Surrogate-model predictions for real and hypothetical materials (not first-principles results)

1. rhombohedral WY6O12 (#148), F(O), at the allowed chemical potentials that minimize its formation energy: ML-r²SCAN with HSE06 band edges (remark: further charges may be stable) defect formation energy with E_F halfway between the VBM and CBM -0.69 eV
2. tetragonal MgP2 (#96), Se(P), at the allowed chemical potentials that minimize its formation energy: ML-r²SCAN with HSE06 band edges (remark: further charges may be stable) defect formation energy with E_F halfway between the VBM and CBM 1.78 eV
3. monoclinic Bi6HfO16P2 (#5), H(i), at the allowed chemical potentials that minimize its formation energy: ML-r²SCAN with HSE06 band edges (remark: further charges may be stable) defect formation energy with E_F halfway between the VBM and CBM 0.28 eV
4. triclinic ZnMg2Si3Sb6 (#1), Zn(Si), at the allowed chemical potentials that minimize its formation energy: ML-r²SCAN with HSE06 band edges (remark: further charges may be stable) defect formation energy with E_F halfway between the VBM and CBM 0.30 eV